Estimated by a model fitted to DFT

crystal, space group, system, theory, remark, result
wurtzite AlN, P63mc, O_N-Re_Al complex, surrogate HSE06, shallow levels aren't counted, CBM-referenced depth of ε(+4/+3) 5.52 eV
Al2O3, R-3c, "migration of interstitial antimony, corundum, charge +3", ML-HSE06, -, hopping barrier for long-range diffusion 2.97 eV
HfO2, Pca21, "vacancy-mediated P diffusion, polar orthorhombic, on Hf's site, paired with a vacancy of Hf, charge -3", ML-r2SCAN, -, hopping barrier for long-range diffusion 3.5 eV
h-BN, -, complex of an interstitial C atom and one Lu atom in place of a host B atom at nearest-neighbour separation, ML-HSE06, -, defect-pair binding energy for Lu_B(0) + C_i(+1) → Lu_B–C_i(+1) 1.44 eV
CuAu-I ordered InGaAs2, P-4m2, "Mn on Ga's site next to Si on Ga's site, an ordered alloy", estimated HSE06, -, binding energy (positive if they attract) (Mn_Ga(-1) + Si_Ga(+1) → Mn_Ga–Si_Ga(0)) 0.3 eV
3C-SiC, F-43m, Mn_i interstitial beside a carbon interstitial, ML-estimated HSE06, -, binding energy (positive if they attract) (Fermi level at the conduction band's bottom) 2.97 eV
SnO, P4/nmm, "sulfur hopping via vacancies, tetragonal, on O's site, paired with a vacancy of O, charge 0", estimated r2SCAN, -, migration barrier 1.96 eV
α-quartz SiO2, -, substitutional lithium on the silicon sublattice beside a carbon atom occupying a silicon site, ML-estimated HSE06, -, charge-conserving binding energy for C_Si(0) + Li_Si(0) → C_Si–Li_Si(0) 1.6 eV
rutile TiO2, -, complex of Cr at an interstitial site and one Cr atom in an interstitial position at nearest-neighbour separation, ML-estimated HSE06, -, association energy for Cr_i(0) + Cr_i(0) → Cr_i–Cr_i(0) 0.66 eV
"SiGe, ordered as zinc blende (the real alloy is random)", -, As_Ge-B_Ge pair, ML-estimated HSE06, -, binding energy of the pair in charge state 0 0.24 eV
C, Fd-3m, B in place of one C atom paired with a Li_i interstitial, ML-HSE06, -, fixed-charge binding energy for B_C(-1) + Li_i(+1) → B_C–Li_i(0) 1.53 eV
wurtzite ZnO, -, Ga_Zn-Mg_Zn complex, ML-estimated HSE06, -, binding energy (positive if they attract) (Ga_Zn(+1) + Mg_Zn(0) → Ga_Zn–Mg_Zn(+1)) -0.02 eV
2H-MoS2, P63/mmc, Ge on the Mo sublattice immediately neighbouring the Cl_S substitutional defect, ML-predicted HSE06, shallow levels aren't counted, (0/-1) level measured from the valence band maximum 0.25 eV
ZnS, F-43m, "Nb in interstitial configuration [+2], zinc-blende", surrogate HSE06, -, migration energy 1.33 eV
bixbyite Y2O3, -, nearest-neighbor pair of an O_i interstitial and a phosphorus atom occupying an oxygen site, ML-estimated HSE06, shallow levels aren't counted, (+1/-1) level measured from the valence band maximum 3.33 eV
hexagonal La2O3, P-3m1, Ge in place of one La atom next to Mg in place of one La atom, surrogate HSE06, -, binding energy (positive if they attract) (Ge_La(-3) + Mg_La(-1) → Ge_La–Mg_La(-4)) -0.02 eV
HfZrO4, Pc, "substitutional As on the Zr sublattice paired with La at a Zr site, an ordered alloy", estimated HSE06, -, binding energy when E_F lies at the host's own trapped hole's level 0.36 eV
beta-Ga2O3, -, Na_i defect in the first coordination shell of an interstitial N atom, ML-estimated HSE06, -, pair binding energy for a Fermi level at the conduction band's bottom 0.92 eV
zinc-blende GaAs, -, nearest-neighbor pair of substitutional Mn on the Ga sublattice and K at a Ga site, estimated HSE06, -, fixed-charge binding energy (q = -2) 0.2 eV
ZnTe, F-43m, "Ge_Zn + V_Zn complex in charge state 0, zinc-blende", ML-estimated r2SCAN, -, long-range migration barrier 1.61 eV
diamond-cubic Ge, Fd-3m, substitutional Te on the Ge sublattice beside Ga replacing a Ge atom, ML-predicted HSE06, -, binding energy (Fermi level at the valence band's top) 0.83 eV
diamond cubic Si, Fd-3m, C atom at an interstitial site next to a Cl_i interstitial, surrogate HSE06, shallow levels aren't counted, transition level above valence band (+1/0) 0.46 eV
GaP, -, "Co_int [+2], zinc-blende", estimated HSE06, -, migration barrier 0.73 eV
garnet Y3Al5O12, -, +1 state of Ni on interstitial sites, surrogate r2SCAN, -, activation energy for migration 0.5 eV
2H-WSe2, -, Cd at a W site paired with Se in place of one W atom, ML-estimated HSE06, -, equilibrium binding energy at mid-gap 0.33 eV
HfSiO4, I41/amd, Zn_Si substitution beside Ga on the Si site, ML-predicted HSE06, shallow levels aren't counted, +2/+1 level relative to the VBM 0.13 eV
ZrO2, -, "B interstitial carrying total charge +1, monoclinic", ML-predicted r2SCAN, -, kinetic barrier to long-range diffusion 1.23 eV
β-Si3N4, -, Ge substituting for Si paired with Zr in place of one Si atom, ML-HSE06, shallow levels aren't counted, energy of the 0/-2 transition above the valence band top 4.39 eV
LaAlO3, R-3c, "Au migration by the interstitial mechanism, rhombohedral, charge -1", ML-HSE06, -, energy barrier for diffusion (excluding formation) 1.12 eV
rutile GeO2, -, Ti_Ge substitution beside substitutional Si on the Ge sublattice, estimated HSE06, -, energy released by the reaction Si_Ge(0) + Ti_Ge(0) → Si_Ge–Ti_Ge(0) 0.03 eV
ZnSe, F-43m, "interstitial Ru atoms in charge state +1, zinc-blende", ML-estimated r2SCAN, -, activation energy for migration 0.49 eV
2H-WS2, P63/mmc, one Zn atom in place of a host W atom immediately neighbouring one Sc atom in place of a host W atom, ML-predicted HSE06, -, Fermi-level-dependent binding energy at the conduction band's bottom -1.97 eV